Values estimated by a neural network for possibly hypothetical materials (not calculations).

| compound | symmetry | case | theory | remark | result |
|---|---|---|---|---|---|
| bilayer SnNHO3 | - | - | ML-r²SCAN+rVV10 | this method failed a lab check | work of adhesion (Wad) 0.43 J/m2 |
| CsNa2Cu3P2 | R-3m, no. 166 | temperature: 300 | ML-DFT (r2SCAN) | - | Tr(κL)/3 of the isotopically pure material at 300 K (BTE, r2SCAN functional) 1.3 W/(m·K) |
| (21-31) Cs3RbMnF6 surface | R-3, no. 148 | - | ML-r²SCAN+U | - | surface energy σ 0.3 J/m2 |
| Ga0.3125In0.6875As–Hg0.25Zn0.1875Mg0.5625Se heterointerface grown on InP(001) | - | - | ML-HSE06+SOC | this method failed a lab check | barrier height for holes going from In0.6875Ga0.3125As to Hg0.25Zn0.1875Mg0.5625Se 1.1 eV |
| a-GaSiSe (atomic ratio Ga:Si:Se = 33:21:46) | - | - | ML-r²SCAN+rVV10 | a learned potential made the glass | mass density 4.3 g/cm³ |
| PbSn0.25Zr0.75O3–BaTiO3 heterointerface grown on KNbO3(001) | - | - | an ML model of a dielectric-dependent hybrid+SOC | this method failed a lab check | barrier height for electrons going from PbZr0.75Sn0.25O3 to BaTiO3 -0.4 eV |
| amorphous Zr60Sr40 oxynitride with 55% N | - | - | ML-r²SCAN+rVV10 | a learned potential made the glass | mass density 4.9 g/cm³ |
| a-Al–Ta–Sr–O–N (21.9 at.% Al, 11.2 at.% Ta, 5.4 at.% Sr, 52.3 at.% O and 9.2 at.% N) | - | - | ML-DFT (r2SCAN) | a learned potential made the glass | formation energy E_f -2.8 eV atom⁻¹ |
| Sn | I41/amd, no. 141 | single scandium impurity atom | ML-DFT (r2SCAN) | - | solution enthalpy referenced to the pure solute element -0.6 eV |
| Mg0.3125Cd0.6875Se–In0.875Ga0.125As0.5625Sb0.4375 heterointerface grown on Cd0.6875Mg0.3125Se(001) | - | - | ML-HSE06+SOC | this method failed a lab check | barrier height for electrons going from Cd0.6875Mg0.3125Se to In0.875Ga0.125As0.5625Sb0.4375 -0.3 eV |
| Sr5GeSi2 | I4/mcm | (112) surface | ML-DFT (r2SCAN) | - | surface energy σ 0.6 J/m2 |
| (0 1 0) Y5TaMo2O16 surface | P2/c, no. 13 | from the bulk band edges | ML-DFT (r2SCAN) | - | E_vac − E_VBM 7.1 eV |
| (1 0 0) Ca9Al5In3O9 surface | C2, no. 5 | - | ML-DFT (r2SCAN) | - | work function φ 2.9 eV |
| Yb7Sc14Mn8Si | P6/mmm | - | ML-DFT (r2SCAN) | - | estimated VBM–CBM gap 0.0 eV |
| MnVFe3Ru3 | Iba2, no. 45 | - | ML-DFT (r2SCAN) | - | plasma frequency 3.2 eV |
| P63/mmc Zn(0001) on C2/c Nb2O5(111) | - | - | ML-r²SCAN+rVV10 with HSE06 band edges | this method failed a lab check | barrier height ΦBn 0.3 eV |
| P63/mmc Zn(0001) on R-3m NaErS2(0001) | - | - | ML-r²SCAN+rVV10 | this method failed a lab check | ideal work of separation (W_sep) 0.4 J/m2 |
| Sc2HfSn3 | P4/mmm | (001) surface | an ML model of the study of adsorption in HSE06+D4 (starting from r²SCAN's structures) | - | H adsorption energy (HSE06+D4) -0.5 eV |
| Mg(OH)2 | Fd-3m, no. 227 | - | ML-DFT (r2SCAN) | - | rigidity modulus 36 GPa |
| In0.625Al0.375P/In0.125Al0.3125Ga0.5625P on GaAs(110) | - | - | ML-HSE06+SOC | this method failed a lab check | barrier height for holes going from In0.625Al0.375P to In0.125Al0.3125Ga0.5625P 0.0 eV |
| ordered Ba0.5Ca0.5S | R-3m, no. 166 | - | ML-DFT (r2SCAN) | - | rigidity modulus 31 GPa |
| monoclinic CuAl(11-2) deposited on tetragonal SnO2(101) | - | - | ML-r²SCAN+rVV10 with HSE06 band edges | this method failed a lab check | barrier height ΦBn -0.2 eV |
| film of cubic NaCl(100) on rhombohedral KDyS2(10-14) | - | - | ML-r²SCAN+rVV10 with HSE06 band edges | 4f levels left out | barrier height for holes going from NaCl to KDyS2 -2.5 eV |
| NaPbGaF6 | P312, no. 149 | - | ML-DFT (r2SCAN) | - | electron effective mass m* 0.8 m_e |